In place of calculations or measurements, all entries below give a machine-learned model's estimate of what the named method would yield. Some random noise has been added.

Surrogate r2SCAN puts the interfacial segregation energy (energy at the preferred interface site, taking the semiconductor interior as zero) for one B atom in place of a host Si atom at an interface site in the ZrGe2/SiGe(110) stack (remark: an idealized interface) at about -0.7 eV.
For reference, the surrogate r2SCAN interface segregation energy (lowest-energy interface site minus semiconductor bulk site) for S at an interstitial site at the interface that Si(111) forms with PdTe (relaxed from COD 1538227) (remark: an idealized interface) is -2.7 eV.
Q: What is the surrogate r2SCAN segregation energy (best interface site versus semiconductor bulk, negative values favour pile-up) for an interstitial Ni atom located at the SiGe(001)/AuGa2 boundary (remark: an idealized interface)? A: -1.10 eV.
For reference, the surrogate r2SCAN dopant segregation energy (positive if the dopant prefers the semiconductor interior to every interface site) for the Au interstitial at the plane of contact between Yb and Si(110) (remark: an idealized interface) is -4.0 eV.
For a system consisting of a single Mn interstitial at an interface site in the Ti2Pd3/SiGe(110) stack (remark: an idealized interface), the surrogate r2SCAN dopant segregation energy (best interface site relative to the semiconductor interior, negative if the interface is preferred) is about -0.9 eV.
In the case of the MoN/Si(001) interface with Se at a site normally held by Si (remark: an idealized interface), the dopant segregation energy (best interface site relative to the semiconductor interior, negative if the interface is preferred) from surrogate r2SCAN is -1.78 eV.
Density functional theory with surrogate r2SCAN puts the solute segregation energy (energy with the dopant at its preferred interface site less that with it in the semiconductor) for one N atom in an interstitial position at the buried interface of CoSi-covered SiGe(001) (remark: an idealized interface) at -2.2 eV.
Evaluating the energy of segregation (dopant at the optimal interface site minus dopant in the semiconductor) for a single Nb interstitial at the interface of Si(111) with an overlayer of TiAl (remark: an idealized interface) with surrogate r2SCAN gives about -2.3 eV.
In this work, the bulk-to-interface segregation energy for interstitial vanadium at the buried interface of RuO2-covered Ge(001) (remark: an idealized interface) at the surrogate r2SCAN level is about -5.8 eV.
In surrogate r2SCAN, the interface segregation energy associated with an interface between ErSi and Ge(001) containing a single Te atom replacing Ge (remark: an idealized interface) is -2.4 eV.
Note that the surrogate r2SCAN best-site segregation energy for Ti3Pt5 on Si(110) with one C atom in an interstitial position at the interface (remark: an idealized interface) is -1.3 eV.
